{"formula": "Sr2LaZn2Ge2", "sg": "#166", "xc": "ML-r2SCAN+rVV10", "hyperbolic spectral bandwidth Δ(ħω) [eV]": 0.000}
{"formula": "MgInAlSe4", "sg": "I-4", "xc": "ML-r2SCAN+rVV10 and r2SCAN", "maximum g33 over all directions [mV m/N]": 65}
{"formula": "matlockite-type PbBrF", "xc": "ML-HSE", "index of refraction": 2.16}
{"formula": "K6Li6Zr3S8O4", "sg": "P2", "xc": "ML-r2SCAN + spin-orbit coupling", "r2SCAN-calculated gap including spin-orbit effects [eV]": 3.07}
{"formula": "MgNpO4 (110)", "sg": "#65", "xc": "ML-r²SCAN", "height of occupied surface states above the valence-band maximum (VBM) [eV]": 0.362}
{"formula": "Pt4Pd5In", "sg": "#123", "xc": "ML-r²SCAN", "TD [K]": 261}
{"formula": "KAsF4", "sg": "#4", "xc": "ML-r²SCAN", "max. thickness-shear k² [%]": 5.9}
{"formula": "BaCu2SnSe4", "sg": "P3121", "case": "at 300 K", "xc": "ML-r²SCAN", "median free path of the heat carriers [nm]": 55}
{"formula": "BaSc2As2", "sg": "I4/mmm", "xc": "ML-r2SCAN+rVV10", "Fermi-level density of states [per eV per atom]": 0.509}
{"formula": "Rb3BP2", "sg": "#15", "case": "evaluated at temperature T = 300 K", "xc": "ML-r2SCAN+rVV10", "phonon thermal conductivity parallel to c [W/(m·K)]": 0.73}
{"formula": "BaIrCu4", "sg": "#187", "xc": "ML-r²SCAN", "K/G": 2.79}
{"formula": "InAgMgAl", "sg": "#216", "xc": "ML-r²SCAN", "volume-specific absorption cross-section σ_abs/V of a small sphere in H₂O (400–700 nm) [μm²/μm³]": 6.93}
{"formula": "CaAg3Zn4", "sg": "#71", "xc": "ML-r²SCAN", "Q_LSP (−ε′/ε″) at 633 nm": 1.99}
{"formula": "La2CuIr3Sb4", "sg": "P-4m2", "xc": "ML-r²SCAN", "interband part of Im ε(ω) at a photon energy of 2 eV": 11.4}
{"formula": "TiV3Cr3CoPd2W2", "sg": "P4/mmm", "xc": "ML-r²SCAN", "vm [km/s]": 3.27}
{"formula": "KTlGa2Ag5S4Cl9", "sg": "#12", "xc": "ML-r2SCAN+rVV10 and r2SCAN", "Fröhlich coupling constant α for electrons": 4.3}